Learned estimates of DFT results for materials that may not exist (not calculations).

We ran ML-r2SCAN+rVV10 on SnSbP in C222, no. 21 and found that its sunlight absorbed by an opaque piece is 38 %.